Estimated by a model fitted to DFT

Substitutional W on the Hf site and Be on the Hf sublattice side by side in monoclinic HfO2 was studied in estimated HSE06, where its binding energy with pair and constituents neutral equals 4.89 eV.